Predictions of a model fitted to DFT

Q: What does an ML model of a dielectric-dependent hybrid+SOC give for a LaScO3/NaSbO3 heterostructure, pseudomorphic on BiAlO3(001) (remark: this method failed a lab check)?
A: The electron barrier from the first layer into the second is -3.29 eV.

Q: What does ML-r2SCAN+rVV10 with HSE06 band edges give for ZrO2(110) (P2_1/c) with a HoTl(111) (Pm-3m) overlayer (remark: this method failed a lab check; 4f levels left out)?
A: The electron barrier is 0.59 eV.

Q: What does ML-r²SCAN give for orthorhombic Ca2ZnP (#38)?
A: The plasma frequency is 2.63 eV.

Task: estimate the ML-r²SCAN result for V_S[0] in rhombohedral Na9Ge2S8 (#160) (S-rich conditions).
Answer: formation energy 1.78 eV